{"formula": "(001) YMnAl5O10 surface", "sg": "C2/m", "xc": "ML-r2SCAN", "ionization potential [eV]": 4.53}
{"formula": "W3Te2Se4", "sg": "P-6m2", "case": "F atom occupying a Te lattice site", "xc": "ML-HSE06", "remark": "further charges may be stable", "charge-state transition level (+/0) referenced to the VBM [eV]": 1.02}
{"formula": "Ca4MnCoTe2O12", "sg": "P-1", "case": "neutral Ca vacancy defect, Ca-rich", "xc": "ML-r2SCAN+U", "E_form [eV]": 7.89}
{"formula": "Tl2PdAs2Se6", "sg": "P-3", "case": "As_Se–Se_As double antisite, charge: 0", "xc": "ML-r2SCAN+rVV10", "energy required to interchange two atoms on nearby lattice sites [eV]": 1.19}
{"formula": "WMo3Se2S6", "sg": "P-6m2", "xc": "ML-r2SCAN+rVV10", "ε_s": 11.8}
{"formula": "Mg in W at 550 K", "xc": "ML-r2SCAN", "grain-boundary segregation free energy ΔG_seg [eV]": -0.78}
{"formula": "Ba3MgTl", "sg": "Cmcm", "xc": "ML-r2SCAN+rVV10, from the Fermi surface", "directionally averaged Drude plasma energy [eV]": 2.19}
{"formula": "amorphous 47.9SiO2-22.7Nb2O5-29.4GeO2 (mol%)", "xc": "ML-r2SCAN+rVV10", "remark": "a learned potential made the glass", "formation energy [eV per atom]": -2.62}
{"formula": "amorphous 85.4SnO2-8.1In2O3-6.5SiO2 (mol%)", "xc": "ML-r2SCAN+rVV10", "remark": "a learned potential made the glass", "formation energy [eV per atom]": -1.81}
{"formula": "MgInGaS4", "sg": "I-4", "case": "at 300 K", "xc": "ML-r2SCAN+rVV10", "phonon thermal conductivity of the isotopically pure crystal [W m-1 K-1]": 8.1}
{"formula": "trigonal Co2AlSi2(01-11)/cubic SrTiO3(100) interface", "xc": "ML-r2SCAN+rVV10 with HSE06 band edges", "remark": "this method failed a lab check", "Schottky barrier to the conduction band [eV]": 0.23}
{"formula": "RbSiNH4F14", "sg": "I-4", "xc": "ML-HSE06", "predicted VBM–CBM gap [eV]": 6.84}
{"formula": "SrNi23Te3S8O24F2", "sg": "P21/c", "xc": "ML-HSE06", "predicted VBM–CBM gap [eV]": 2.23}
{"formula": "AgScO2", "sg": "R-3m", "case": "neutral Ag vacancy, Ag-rich", "xc": "ML-r2SCAN", "E_form [eV]": 1.73}
{"formula": "(100) ThGeTe surface", "sg": "Imm2", "xc": "an ML model of the study of adsorption in HSE06 (starting from r2SCAN's structures)", "H adsorption energy (HSE06) [eV]": -0.30}
{"formula": "ThPu2O6", "sg": "P-3m1", "xc": "ML-r2SCAN+U", "formation energy per atom [eV per atom]": -3.79}
{"formula": "(001) LaCu2GaP surface", "sg": "I4mm", "xc": "ML-r2SCAN+rVV10", "surface energy [J m⁻²]": 1.52}
{"formula": "Cu(001) on YPO4(100) (zircon structure)", "xc": "ML-r2SCAN+rVV10 with HSE06 band edges", "Schottky barrier to the conduction band [eV]": 3.47}
{"formula": "amorphous 80.4SiO2-13.8SrO-5.8P2O5 (mol%)", "xc": "ML-r2SCAN", "remark": "a learned potential made the glass", "ε_s": 5.13}
{"formula": "Mo2AlC", "sg": "R3m", "xc": "ML-r2SCAN", "bulk resistivity at room temperature [μΩ cm]": 17.2}
{"formula": "Mg2In8Ga", "sg": "P4/mmm", "xc": "ML-r2SCAN", "formation energy per atom [eV per atom]": -0.02}
{"formula": "La3Rh11", "sg": "Immm", "xc": "ML-r2SCAN, quasi-harmonic to first order", "α_V/3 at 300 K (r2SCAN) [ppm/K]": 10.1}
{"formula": "(001) Y4Ga2Si11 surface", "sg": "Pmmn", "xc": "ML-r2SCAN", "surface energy [J m⁻²]": 1.00}
{"formula": "KOs2S6", "sg": "Fd-3m", "case": "neutral K vacancy defect, K-rich", "xc": "ML-r2SCAN", "E_form [eV]": 3.10}